Rough figures, taken from calculations and perturbed at random

The (V_N + Ga_Al) complex in w-aluminum nitride was studied in approximate HSE06 hybrid DFT, where its association energy (energy cost of separating the pair) for neutral pair from neutral constituents equals 1.22 eV.
Within approximate HSE06 hybrid DFT, the (B_Ge + B_Ge) complex in germanium-I is found to have an association energy (energy cost of separating the pair) for Fermi level in the middle of the gap of -0.64 eV.
Within approximate HSE06 hybrid DFT, N on O's site next to Nb on Hf's site in monoclinic HfO2 in P21/c is found to have a double acceptor level (−/2−) below E_c of 0.52 eV.
Diffusion of nickel-site platinum via nickel vacancies in fluorite-type nickel disilicide was studied in approximate r2SCAN meta-GGA (remark: In r2SCAN the search met a form with two or more host atoms on other elements' sites, 3.0 eV under the path's top; The r2SCAN search in 96 sites also met a path whose top is at only about 2.9 eV), where its migration barrier for 3D diffusion equals 3.6 eV.
The (V_Si + B_C) complex in 4H-silicon carbide was studied in approximate HSE06 hybrid DFT (remark: B_C–v_Si(-1) can rearrange into a lower defect; B_C–v_Si can rearrange into a lower defect; v_Si can rearrange into a lower defect), where its association energy (energy cost of separating the pair) for Fermi level in the middle of the gap equals 1.05 eV.
Within approximate HSE06 hybrid DFT, the (Sn_C + Si_C) complex in C (carbon) in Fd-3m (remark: Si_C–Sn_C(-2) may not be converged) is found to have an association energy (energy cost of separating the pair) for (Si_C–Sn_C)^2- formed from Si_C^0 + Sn_C^0 + 2 e⁻ of -1.96 eV.
The (H_i + V_Se) complex in 2H-tungsten diselenide in P6_3/mmc was studied in approximate HSE06 hybrid DFT, where its donor level (+/0) above E_v equals 0.33 eV.
Within approximate HSE06 hybrid DFT, the (Mg_Al + Ge_Al) complex in sapphire (alumina) is found to have an association energy (energy cost of separating the pair) for (Ge_Al–Mg_Al)^0 formed from Ge_Al^+ + Mg_Al^- of 0.12 eV.
Within approximate r2SCAN meta-GGA, interstitial gold (Au_i) diffusion in anatase titanium dioxide (charge state +1) is found to have a migration barrier for 3D diffusion of 1.57 eV.
Mg on Zr's site next to Sr on Zr's site in monoclinic ZrO2 in P21/c was studied in approximate HSE06 hybrid DFT (remark: the host may rearrange around Mg_Zr–Sr_Zr(0); the host may rearrange around Sr_Zr(0)), where its association energy (energy cost of separating the pair) for (Mg_Zr–Sr_Zr)^0 formed from Mg_Zr^0 + Sr_Zr^0 equals 0.94 eV.
N on O's site next to a vacancy of O in α-quartz GeO2 in P3121 was studied in approximate HSE06 hybrid DFT (remark: N_O–v_O(0) has rearranged away from the named sites; N_O–v_O(-1) has rearranged away from the named sites), where its acceptor level (0/−) above E_v equals 3.7 eV.
The (N_O + F_O) complex in zircon (ZrSiO4) was studied in approximate HSE06 hybrid DFT (remark: F_O–N_O(+5) may not be converged; the host may rearrange around F_O–N_O(+5)), where its transition level (5+/2+) above E_v equals 0.25 eV.
The (F_O + F_O) complex in MgO (magnesium oxide) in Fm-3m was studied in approximate HSE06 hybrid DFT, where its association energy (energy cost of separating the pair) for neutral pair from neutral constituents equals 0.79 eV.
Within approximate r2SCAN meta-GGA, interstitial tantalum (Ta_i) diffusion in β-gallium oxide (charge state +3) (remark: In r2SCAN a form with the displaced host atom further from the guest, or the host further rearranged, lies up to 0.5 eV below the lowest compact form) is found to have a migration barrier height along [0 0 1] of 0.95 eV.
Within approximate HSE06 hybrid DFT, B on Ga's site next to interstitial N in wurtzite GaN in P63mc is found to have a donor level (+/0) below E_c of 1.76 eV.
Within approximate HSE06 hybrid DFT, the (Li_i + Au_Si) complex in silicon-I is found to have an association energy (energy cost of separating the pair) for (Au_Si–Li_i)^+ formed from Au_Si^0 + Li_i^+ of 0.35 eV.